Surrogate-model predictions

{"formula": "m-HfO2", "case": "interstitial lithium beside an yttrium atom occupying a hafnium site", "xc": "estimated HSE06", "association energy for Y_Hf(-1) + Li_i(+1) → Y_Hf–Li_i(0) [eV]": 0.32}